Machine-learning estimates for possibly hypothetical materials (not simulated directly):

Formula  Method  Remark  Young modulus [GPa]
a-La2O3-Ta2O5-Al2O3 (molar ratio 54:40:6)  ML-r²SCAN+rVV10  a learned potential made the glass  87
a-B2O3-SiO2-P2O5-Li2O (molar ratio 34.3:54:7.3:4.4)  ML-r²SCAN+rVV10  a learned potential made the glass  42.5
amorphous B85O15 at 2.298 g/cm³  ML-r²SCAN+rVV10  a learned potential made the glass  272
a-La2O3-HfO2-Al2O3-PbO (molar ratio 53.3:23:10.7:13.1)  ML-r²SCAN+rVV10  a learned potential made the glass  83